Properties predicted by machine learning for real and hypothetical materials (not simulated directly).

When a-HfO2 with a TiBe overlayer is calculated with ML-r2SCAN (remark: a learned potential made the glass; this method failed a lab check), the effective work function is 3.61 eV.
We ran ML-r2SCAN+rVV10 with HSE06 band edges on the hexagonal C(0001)/monoclinic HfS3(001) interface (remark: this method failed a lab check) and found that its n-type barrier height is 0.22 eV.
We ran ML-r2SCAN+rVV10 with HSE06 band edges on orthorhombic GeAsSe(001) deposited on cubic Ge(111) and found that its ΔE_v (GeAsSe relative to Ge) is -1.35 eV.
We ran an ML model of the study of a defect (r2SCAN+rVV10, against HSE06's band edges) on an interstitial Ga atom in Bi3SbTe6 (P21/m) (remark: further charges may be stable) and found that its defect formation energy at mid-gap under the most favorable growth conditions is 0.68 eV.